Calculated results with some random noise added

- baddeleyite-type hafnium dioxide, pair made of a zirconium atom occupying a hafnium lattice site and a tungsten atom occupying a hafnium lattice site (Zr_Hf–W_Hf): approximate DFT-HSE06 binding energy (positive if they attract) (W_Hf(-1) + Zr_Hf(0) → W_Hf–Zr_Hf(-1)) -0.18 eV